According to ML-r²SCAN+rVV10, tetragonal ZrO2 (101) with a rhombohedral RbYS2 (0001) overlayer has a minimum atom–atom distance between film and substrate of 3.10 Å.
According to ML-r²SCAN+rVV10, rhombohedral KDyS2 (10-11) with a cubic LaRh2 (110) overlayer has a minimum atom–atom distance between film and substrate of 2.35 Å.
According to ML-r²SCAN+rVV10, tetragonal SnO2 (100) with a tetragonal ZnSnP2 (110) overlayer has a minimum atom–atom distance between film and substrate of 1.88 Å.
At the ML-r²SCAN+rVV10 level, cubic CdSe (110) with a perovskite Ti3AlN (110) overlayer, fit 3 shows a minimum atom–atom distance between film and substrate of 2.54 Å.
At the ML-r²SCAN+rVV10 level, Pm-3m SrMg(111) on P63/m Ca5P3O12F(11-20) shows a minimum atom–atom distance between film and substrate of 2.11 Å.
At the ML-r²SCAN+rVV10 level, cubic Na2Se (110) with a trigonal MgBr2 (0001) overlayer shows a minimum atom–atom distance between film and substrate of 3.27 Å.
According to ML-r²SCAN+rVV10, Cmc21 WP2(010) on Pnma GdScO3(001) has a minimum atom–atom distance between film and substrate of 1.66 Å.
According to ML-r²SCAN+rVV10, rhombohedral BaTiO3 (11-20) with a cubic KCl (100) overlayer has a minimum atom–atom distance between film and substrate of 2.61 Å.
According to ML-r²SCAN+rVV10, orthorhombic Na2S5 (110) with a cubic MgAl2O4 (110) overlayer has a minimum atom–atom distance between film and substrate of 2.18 Å.
According to ML-r²SCAN+rVV10, orthorhombic Sc2Te3 (001) with a fcc Au (100) overlayer has a minimum atom–atom distance between film and substrate of 2.71 Å.
According to ML-r²SCAN+rVV10, rhombohedral CaCN2 (01-12) with a cubic SrF2 (111) overlayer has a minimum atom–atom distance between film and substrate of 2.31 Å.
According to ML-r²SCAN+rVV10, hexagonal ZnO (10-10) with a cubic TiC (100) overlayer has a minimum atom–atom distance between film and substrate of 1.98 Å.
At the ML-r²SCAN+rVV10 level, rhombohedral LaAlO3 (0001) with a hexagonal NbAu2 (11-20) overlayer shows a minimum atom–atom distance between film and substrate of 1.97 Å.
According to ML-r²SCAN+rVV10, orthorhombic Sn2S3 (001) with a cubic ZnSe (110) overlayer has a minimum atom–atom distance between film and substrate of 2.49 Å.
According to ML-r²SCAN+rVV10, enargite Cu3AsS4 (110) with a tetragonal Zr5Te4 (110) overlayer has a minimum atom–atom distance between film and substrate of 2.51 Å.
At the ML-r²SCAN+rVV10 level, P-3m1 La2O2S(01-11) on P213 CoSi(100) shows a minimum atom–atom distance between film and substrate of 1.80 Å.
At the ML-r²SCAN+rVV10 level, defect chalcopyrite ZnIn2Te4 (100) with a cubic BaF2 (110) overlayer shows a minimum atom–atom distance between film and substrate of 3.39 Å.
According to ML-r²SCAN+rVV10, rhombohedral GeTe (11-20) with an orthorhombic NiGe (001) overlayer has a minimum atom–atom distance between film and substrate of 2.40 Å.
According to ML-r²SCAN+rVV10, orthorhombic PdS2 (001) with a rhombohedral MgCN2 (11-20) overlayer has a minimum atom–atom distance between film and substrate of 2.75 Å.
At the ML-r²SCAN+rVV10 level, tetragonal InGaP2 (001) [zincblende (100)] with a monoclinic ScAl3N4 (010) [wurtzite (11-20)] overlayer shows a minimum atom–atom distance between film and substrate of 1.91 Å.
At the ML-r²SCAN+rVV10 level, Im-3m K(110) on Pnma SrHfO3(001) shows a minimum atom–atom distance between film and substrate of 2.66 Å.
According to ML-r²SCAN+rVV10, Cmcm ScGe2(010) on F-43m InP(100) has a minimum atom–atom distance between film and substrate of 2.52 Å.
At the ML-r²SCAN+rVV10 level, P21/m ZrSe3(001) on C2/c Ba2ZnO3(001), fit 2 shows a minimum atom–atom distance between film and substrate of 2.71 Å.
At the ML-r²SCAN+rVV10 level, face-centered cubic Ag (110) with a cubic Laves phase ZrW2 (111) overlayer, fit 2 shows a minimum atom–atom distance between film and substrate of 2.74 Å.